Approximate values from a learned model for materials that may not exist.

According to ML-HSE06 hybrid DFT, Ge₂₅S₁₀Si₁₃Te₄₂Se₁₀ glass (remark: a learned potential made the glass) has a predicted gap without tail states of 1.64 eV.